Rough figures, taken from calculations and perturbed at random

Calculations on the (C(O)–Y(Hf)) defect complex in Hf1 O2 [Pca2_1, #29] with approximate HSE06 (remark: the host may rearrange around C_O–Y_Hf(+5); C_O–Y_Hf(+5) may not be converged; the host may rearrange around C_O(+6); C_O(+6) may not be converged) yield an Eb (> 0 is attractive) for C(O)^{6+} + Y(Hf)^{-} ⇌ (C(O)-Y(Hf))^{5+} of 0.87 eV.